HfPt₃/InGaAs₂(001) Schottky contact
functional: ML-r2SCAN
interfacial energy: 1.18 J m-2

LaC₂/ZnS(001) Schottky contact
functional: ML-r2SCAN
interfacial energy: -1.19 J m-2

NiAl/InP(001) Schottky contact
functional: ML-r2SCAN
interfacial energy: 1.11 J m-2

Cr/3C-SiC(001) Schottky contact
functional: ML-r2SCAN
interfacial energy: 2.36 J m-2

HfN/GaP(001) Schottky contact
functional: ML-r2SCAN
interfacial energy: 1.17 J m-2

HfNi₂Si₂/GaN(10-10) Schottky contact
functional: ML-r2SCAN
interfacial energy: 1.24 J m-2

Y5Sn3 on SiGe(001)
functional: ML-r2SCAN
interfacial energy: -0.10 J m-2

MgLa/ZnTe(001) Schottky contact
functional: ML-r2SCAN
interfacial energy: -1.88 J m-2